% BAsOs2S8: ML-estimated stiffness coefficient C33 = 54 GPa